# Values estimated by a neural network (not calculations)

Task: estimate the ML-r2SCAN+rVV10 result for Np2NbIn3O6F3 (space group P3m1).
Answer: formation energy -2.72 eV atom⁻¹

Task: estimate the ML-r2SCAN+U result for Li11GaTe7O28 (space group Cm).
Answer: formation energy -1.65 eV atom⁻¹